crystal  space group  functional  shear modulus μ [GPa]
Be3Ti4N6  R3m  ML-DFT (r2SCAN)  190
CsGaF3  Fm-3m  ML-r2SCAN+rVV10  19.9
Si5H6C3N5O2  Pc  ML-r2SCAN+rVV10  21.7
Hf4Ni3Co  P-3m1  ML-DFT (r2SCAN)  50
Lu6MnIn5O18  Cm  ML-DFT (r2SCAN)  62
Sc9Al2GaO18  Cmc21  ML-r2SCAN+U  74
Ni5Sb  Cmmm  ML-DFT (r2SCAN)  76
Hf2Ge  P63/mmc  ML-DFT (r2SCAN)  73